These notes report only estimates from a machine-learned model of what the named methods would give, not calculations or measurements. Some random noise has been added.

Using ML-predicted DFT-r2SCAN, we find that the segregation energy per atom (most stable interface position minus a position inside the semiconductor) for the Ga_Si substitutional defect at the buried interface of PdTe-covered Si(111) (remark: an idealized interface) is about -1.1 eV.
The short answer is that the ML-predicted DFT-r2SCAN best-site segregation energy for the Cr_i defect at the interface between YTe and Si(111) (remark: an idealized interface) is about -0.4 eV.
System: the N-on-Si substitution at the plane of contact between ErSi and Si(110) (remark: an idealized interface); functional: ML-predicted DFT-r2SCAN; minimum segregation energy (interface minus semiconductor interior, at the most favourable site): -2.7 eV.
For Ru at an interstitial site located at the Si(001)/Sb (arsenic type) boundary (remark: an idealized interface), the ML-predicted DFT-r2SCAN dopant segregation energy is about -1.0 eV.
Based on ML-predicted DFT-r2SCAN, the dopant segregation energy for the Mo₃Ge (A15)/Si(110) heterointerface hosting interstitial Ru (remark: an idealized interface) is estimated at -2.14 eV.
Here the best-site segregation energy (interface minus semiconductor interior) for an extra Mn atom between lattice sites where Cr₃Si meets Si(001) (remark: an idealized interface) is given by ML-predicted DFT-r2SCAN as about -2.4 eV.
With the ML-predicted DFT-r2SCAN functional, the segregation energy per atom (most stable interface position minus a position inside the semiconductor) for Sn on Si(111) with W at an interstitial site at the interface (remark: an idealized interface) works out to about -1.1 eV.
In this work, the segregation energy for one Al atom in an interstitial position at the buried interface of Hf₃Si₂-covered Si(001) (remark: an idealized interface) at the ML-predicted DFT-r2SCAN level is -2.0 eV.
For Sn on the Ge sublattice at the junction of CaGe (CrB type) and Ge(001) (remark: an idealized interface), ML-predicted DFT-r2SCAN gives the interfacial segregation energy as about -0.37 eV.
Within the ML-predicted DFT-r2SCAN approximation, the bulk-to-interface transfer energy (dopant energy at the best interface site minus that in the semiconductor) for Li at an interstitial site at the boundary between Si(001) and a film of amorphous TiO₂ (remark: an idealized interface; a learned potential made the glass) takes the value -1.8 eV.
Result for substitutional As at the boundary between Ge(001) and a film of HfGa₂ (remark: an idealized interface), ML-predicted DFT-r2SCAN level, segregation energy (energy change on moving the dopant from inside the semiconductor to its most stable interface site): -1.31 eV.
System: the NbGe₂ (CrSi2 type)/Si(110) interface with one Be atom in place of a host Si atom (remark: an idealized interface); functional: ML-predicted DFT-r2SCAN; interface segregation energy: -1.8 eV.
Based on ML-predicted DFT-r2SCAN, the segregation energy (final minus initial energy as the dopant leaves the semiconductor interior for the best interface site) for interstitial H at the junction of GdSi (FeB type) and Ge(110) (remark: an idealized interface) is estimated at about -0.9 eV.
ML-predicted DFT-r2SCAN best-site segregation energy for substitutional Ga at the Si(001) face beneath a layer of Tl (hcp) (remark: an idealized interface): -0.9 eV.
